Surrogate-model predictions

Crystal & Theory & Remark & Work of separation [J/m²] \\
\hline
rhombohedral RbTbSe$_2$ (0001) covered by bcc Na (100) & surrogate r²SCAN+rVV10 & this method failed a lab check: work of separation & 0.24 \\
cubic CdTe (100) covered by hexagonal WC (10-10) & surrogate r²SCAN+rVV10 & this method failed a lab check: work of separation & 0.64 \\
monoclinic Ni$_3$Sn$_4$ (100) covered by rutile IrO$_2$ (101) & surrogate r²SCAN+rVV10 & - & 2.36 \\
hexagonal PbI$_2$ (0001) [4H polytype] covered by tetragonal MgF$_2$ (101) & surrogate r²SCAN+rVV10 & - & 0.18 \\
tetragonal TlInSe$_2$ (211) covered by TaN (10-10) [P-6m2] & surrogate r²SCAN+rVV10 & this method failed a lab check: work of separation & 0.59 \\
Pb (111) on a Ni$_2$B (101) substrate & surrogate r²SCAN+rVV10 & this method has passed no lab check, and failed one on pairs that react & 2.4 \\
β-W (110) covered by cubic ZrB$_{12}$ (110) & surrogate r²SCAN+rVV10 & - & 5.41 \\
CsCl-type PrHg (100) covered by tetragonal CuAl$_2$ (211) & surrogate r²SCAN+rVV10 & - & 2.52 \\
La (111) on a Nb$_2$C (01−11) substrate & surrogate r²SCAN+rVV10 & this method has passed no lab check, and failed one on pairs that react & 2.67 \\
α-Pt$_2$Si (100) covered by antiperovskite Ti$_3$AlN (111) & surrogate r²SCAN+rVV10 & - & 4.07 \\
P42/mnm SnO2(110) on Pa-3 MgTe2(110) & surrogate r²SCAN+rVV10 & - & 1.51 \\
rhombohedral LaAlO$_3$ (01-12) covered by cubic LaRu$_2$ (100) & surrogate r²SCAN+rVV10 & this method failed a lab check: work of separation & 3.05 \\
Cmce Ga(001) on Pm-3m Ba3SnO(111) & surrogate r²SCAN+rVV10 & - & 1.72 \\
rhombohedral BaSiF$_6$ (11-20) covered by delafossite PtCoO$_2$ (0001) & surrogate r²SCAN+rVV10 & this method failed a lab check: work of separation & 0.91 \\
La(111) on MgWO4(010) (wolframite structure) & surrogate r²SCAN+rVV10 & this method failed a lab check: a work of adhesion's change between two substrates & 1.25 \\
In (101) on a MoSi$_2$ (101) substrate & surrogate r²SCAN+rVV10 & this method has passed no lab check, and failed one on pairs that react & 1.7 \\